Estimates, from a fitted model

ML-estimated elastic stiffness c_44 [GPa]
AgIr intermetallic | 95
GdNbS4 | 30.5
O25 P6 Sr10 | 44.9
V5Al3 intermetallic (I4/mcm, #140) | 75